However they are worded, all statements below give machine-learned estimates of the named method's results, not calculations or measurements. Some random noise has been added.

What does ML-predicted r2SCAN give for the interface segregation energy of an interstitial vanadium atom at an interface site in the Hf5Ge3/Si(110) stack (remark: an idealized interface)? -3.0 eV.
The ML-predicted r2SCAN result for the bulk-to-interface transfer energy (dopant energy at the best interface site minus that in the semiconductor) of an interstitial W atom at the interface between Zr2Si and Si(111) (remark: an idealized interface) is about -2.4 eV.
In this work, the bulk-to-interface transfer energy (dopant energy at the best interface site minus that in the semiconductor) for the As-on-Si substitution at the interface between NbO and Si(111) (remark: an idealized interface) at the ML-predicted r2SCAN level is -1.6 eV.
The entry for a substitutional Ga atom at an interface site in the Cd/Si(111) stack (remark: an idealized interface) records the ML-predicted r2SCAN interface segregation energy (referenced to the dopant inside the semiconductor, negative if the best interface site attracts it) as -0.8 eV.
We report the ML-predicted r2SCAN segregation energy (best interface site versus semiconductor bulk, negative values favour pile-up) for one N atom in place of a host Ge atom at the interface that Ge(001) forms with a-HfO2 (remark: an idealized interface; a learned potential made the glass) as -1.66 eV.
The short answer is that the ML-predicted r2SCAN segregation energy (dopant energy at the best interface site minus that inside the semiconductor) for an interstitial vanadium atom at the junction of Ir and Si(111) (remark: an idealized interface) is about -1.4 eV.
For Zn on the Si sublattice at the Si(110) face beneath a layer of W (remark: an idealized interface), the ML-predicted r2SCAN segregation energy (energy change on moving the dopant from inside the semiconductor to its most stable interface site) is -1.2 eV.
In ML-predicted r2SCAN, the minimum segregation energy (interface minus semiconductor interior, at the most favourable site) associated with Bi substituting for Si at the buried interface of Sb (arsenic type)-covered Si(001) (remark: an idealized interface) is -0.98 eV.
